Estimates from a network trained on simulations (not calculations):

Calculations on orthorhombic CrMnZr in Imma, #74 with ML-DFT-r2SCAN yield a least unscreened plasma energy over polarisations of 2.8 eV.
Calculations on monoclinic Rh<sub>4</sub>CoAl<sub>2</sub>Mg<sub>2</sub>Ca<sub>2</sub> in C2, #5 with ML-DFT-r2SCAN yield a least unscreened plasma energy over polarisations of 2.5 eV.
Calculations on ZnAg2Au3 in P21/m with ML-DFT-r2SCAN yield a least unscreened plasma energy over polarisations of 6.9 eV.
With ML-r2SCAN+rVV10, we obtain for tetragonal Ni<sub>4</sub>SrBa<sub>2</sub>Sb<sub>3</sub> in P-4m2, #115 a least unscreened plasma energy over polarisations of 1.6 eV.
Calculations on hexagonal In<sub>2</sub>Sn<sub>3</sub>La in P6/mmm, #191 with ML-DFT-r2SCAN yield a least unscreened plasma energy over polarisations of 4.9 eV.
Calculations on IrZn2In in I4/mmm with ML-DFT-r2SCAN yield a least unscreened plasma energy over polarisations of 4.9 eV.
With ML-DFT-r2SCAN, we obtain for tetragonal AlZn<sub>3</sub>Pt<sub>4</sub>La<sub>2</sub> in P-4m2, #115 a least unscreened plasma energy over polarisations of 3.5 eV.
Calculations on hexagonal Ti<sub>4</sub>SiN<sub>2</sub>Sb in P-6m2, #187 with ML-DFT-r2SCAN yield a least unscreened plasma energy over polarisations of 3.1 eV.